Surrogate-model predictions

| crystal | space group | system | functional | result |
|---|---|---|---|---|
| baddeleyite-type HfO2 | - | defect pair of a carbon-on-oxygen substitution and a potassium interstitial defect (C_O–K_i) | ML-estimated HSE | binding energy (positive if they attract) (between neutral defects) 3.31 eV |
| 4H-SiC | - | defect pair of a phosphorus-on-carbon substitution and a nickel interstitial defect (P_C–Ni_i) | ML-predicted HSE | binding energy (positive if they attract) (Fermi level at the valence band's top) -0.57 eV |
| wurtzite AlN | P63mc | Mo on Al's site next to interstitial C | estimated HSE | binding energy (positive if they attract) (Fermi level at the valence band's top) -4.26 eV |